Machine-learning estimates, not calculations

{"formula": "Fm-3m Cu(100) on I-42m Ag2BaGeS4(100)", "xc": "estimated r²SCAN+rVV10", "remark": "this method failed a lab check: work of separation", "work of separation W_sep [J/m2]": 1.29}
{"formula": "NiGe(101) on a ZrRu(111) substrate", "xc": "estimated r²SCAN+rVV10", "work of separation W_sep [J/m2]": 4.06}
{"formula": "rhombohedral Ga2O3(10-11) on a BaSnF6(01-12) substrate", "xc": "estimated r²SCAN+rVV10", "work of separation W_sep [J/m2]": 1.02}
{"formula": "I4/mmm TiAl3(001) on Pm-3m BaZrO3(100)", "xc": "estimated r²SCAN+rVV10", "remark": "this method failed a lab check: work of separation", "work of separation W_sep [J/m2]": 1.53}
{"formula": "Hf3AlN(001) on a Mo(111) substrate", "xc": "estimated r²SCAN+rVV10", "work of separation W_sep [J/m2]": 3.79}
{"formula": "I-42m V3S(100) on Cmcm TaB(010)", "xc": "estimated r²SCAN+rVV10", "work of separation W_sep [J/m2]": 5.23}
{"formula": "In(001) on a LaGa2(0001) substrate", "xc": "estimated r²SCAN+rVV10", "work of separation W_sep [J/m2]": 2.03}
{"formula": "Pnma Ir2Si(100) on P63/mmc MoSe2(0001)", "xc": "estimated r²SCAN+rVV10", "remark": "this method failed a lab check: work of separation", "work of separation W_sep [J/m2]": 1.38}
{"formula": "Y(0001) in contact with TiSi-ended Ti5Si3(0001)", "xc": "estimated r²SCAN+rVV10", "remark": "this method has passed no lab check, and failed one on pairs that react", "work of separation W_sep [J/m2]": 2.87}
{"formula": "Ba2PbO4(110) on a BeS(111)A substrate", "xc": "estimated r²SCAN+rVV10", "work of separation W_sep [J/m2]": 1.35}
{"formula": "P-3m1 PdTe2(0001) on I4/mcm Nb5Si3(110)", "xc": "estimated r²SCAN+rVV10", "work of separation W_sep [J/m2]": 2.7}
{"formula": "Mo3Si(100) on a NiMnSb(111) substrate", "xc": "estimated r²SCAN+rVV10", "work of separation W_sep [J/m2]": 3.75}
{"formula": "BaPdS2(110) on a CuGaSe2(101) substrate", "xc": "estimated r²SCAN+rVV10", "work of separation W_sep [J/m2]": 0.56}
{"formula": "Fd-3m TiW(100) [bcc (100)] on I-4 Ni3P(110)", "xc": "estimated r²SCAN+rVV10", "work of separation W_sep [J/m2]": 3.93}
{"formula": "In(101) on a Hf3Ge2(110) substrate", "xc": "estimated r²SCAN+rVV10", "work of separation W_sep [J/m2]": 2.27}
{"formula": "MoP(10-10) on a BeSiN2(010) substrate", "xc": "estimated r²SCAN+rVV10", "remark": "this method failed a lab check: work of separation", "work of separation W_sep [J/m2]": 1.12}